Estimates from a network trained on simulations for possibly hypothetical materials

Al-Co-Ni-Rh compound Al3CoNi2Rh6 (P6_3/mmc, hexagonal), (0001) facet; ML-DFT-r2SCAN; surface energy γ: 2.08 J/m^2
non-crystalline strontium boron germanium silicon oxide (B/(Sr+B+Ge+Si) = 0.29, Ge/(Sr+B+Ge+Si) = 0.14, Si/(Sr+B+Ge+Si) = 0.14); ML-r2SCAN+rVV10 (remark: a learned potential made the glass); ΔE_form: -2.84 eV/atom
TaTi5Au4C5 (tantalum titanium gold carbide) (Amm2, orthorhombic); ML-DFT-r2SCAN; predicted VBM–CBM gap: 0.00 eV
Cu2As3PO12 (C2/m), neutral O vacancy, O-rich; ML-r2SCAN+U; E_f: 1.54 eV
Mg3Zr gate electrode on a-HfSiO4; ML-DFT-r2SCAN (remark: a learned potential made the glass; this method failed a lab check); EWF: 3.66 eV
PrSn (Pm-3m), (210) surface; ML-DFT-r2SCAN; vacuum work function: 3.29 eV
crystalline YIrN2 gate electrode on a-HfO2; ML-DFT-r2SCAN (remark: a learned potential made the glass); unrelaxed W_ad: 2.54 J/m^2
lithium orthozirconate (Li4ZrO4) (Cmcm, orthorhombic); ML-DFT-r2SCAN; m_e*: 0.96 m_e
β-SrGe(PO4)2; ML-DFT-r2SCAN (remark: without LO-TO splitting); highest-frequency Γ mode without LO–TO splitting: 1207 cm-1
Cr1 P2 S7 (C2, monoclinic); ML-r2SCAN+rVV10, from the Fermi surface; mean plasma energy ħω_p: 0.96 eV
non-crystalline tin germanium tantalum oxide (Ge/(Sn+Ge+Ta) = 0.43, Ta/(Sn+Ge+Ta) = 0.04); ML-r2SCAN+rVV10 (remark: a learned potential made the glass); density ρ: 5.59 g/cm³
Hf2 P1 Si1(10-11) slab (P6_3/mmc, hexagonal); ML-DFT-r2SCAN; vacuum work function: 4.09 eV